tetragonal As<sub>2</sub>HfK<sub>2</sub>O<sub>8</sub> (space group P4/ncc, no. 130)
functional: ML-r2SCAN
hole mass: 8.1 m_e

orthorhombic Ni<sub>2</sub>S (space group Pnma, no. 62)
functional: ML-r2SCAN
plasma frequency: 2.92 eV